Rough figures, taken from calculations and perturbed at random.

The value we adopt for the approximate HSE binding energy of the complex for neutral defects (positive if bound) of the C–F complex (C_O–F_O) in α-quartz SiO2 (remark: C_O–F_O(0) has rearranged away from the named sites; the host may rearrange around F_O(0)) is 4.76 eV.
The approximate PBE0 prediction for the (2−/3−) thermodynamic transition level above the valence band edge of an Al-site vacancy (V_Al) in AlN (remark: v_Al can rearrange into a lower defect) is about 3.2 eV.
The approximate HSE result for the (+/0) thermodynamic transition level above the valence band edge of Be on C's site next to N on C's site in C (Fd-3m) is about 0.2 eV.
Applied to Ge on Zr's site next to N on O's site in monoclinic ZrO2 (P21/c), approximate r²SCAN gives the lowest energy found relative to the nearest-neighbour configuration for defects 4.94 Å apart in charge state -1 as about 0.57 eV.
For a Σ3 twist (110) grain boundary in Cu with its roomy atom taken out, the mean segregation energy ΔE_seg per point defect at the approximate r2SCAN (VASP, on a learned potential's structure, grain ang: 13.5, mesh ang: 32, relaxed ang: 10) level of theory is -0.10 eV.
For the Mg–Mg complex (Mg_Al–Mg_Al) in sapphire (Al2O3), the binding energy of the complex for Mg_Al′ + Mg_Al× → (Mg_Al–Mg_Al)′ (positive if bound) at the approximate PBE0 level of theory is about 0.0 eV.
Note that the approximate r2SCAN+rVV10 with HSE06 band edges valence band offset ΔE_v (positive if lower in the substrate) for R-3m Sr2NBr(10-14) on Pm-3m ScF3(110) is about 5.76 eV.
If approximate r²SCAN is used for Al0.5Ga0.5As on (001) GaAs with Sb substitution for As at the interface (sheet concentration of 1.56×10¹⁴ atoms/cm²), the resulting energy of segregation to the interface from within Al0.5Ga0.5As is about -0.16 eV.
For reference, the approximate r2SCAN (VASP, grain ang: 14, mesh ang: 45, relaxed ang: 9) mean segregation energy ΔE_seg per point defect for Co Σ11(113) with P_Co at the tight GB site is about -0.1 eV.
Property: conduction band offset ΔE_c (positive if lower in the first layer); system: an Al0.1875Ga0.8125As0.75P0.25/In0.3125Al0.6875As0.6875P0.3125 heterostructure on a (001) GaAs substrate; approximate HSE06 with spin–orbit coupling value: about -0.1 eV.
Going by approximate r²SCAN, the mean segregation energy ΔE_seg per point defect for a (10-11) ruthenium grain boundary doped with C interstitially in void 3 and substitutionally on the tightly packed Ru site should be about -1.06 eV.
In the approximate r²SCAN description of the Si0.5Ge0.5/Si(001) heterojunction with Sn on an interfacial Ge or Si site (sheet concentration of 0.84×10¹⁴ atoms/cm²) (remark: the alloy is an ordered stand-in), the band offset shift (Si0.5Ge0.5 − Si) is about 0.00 eV.
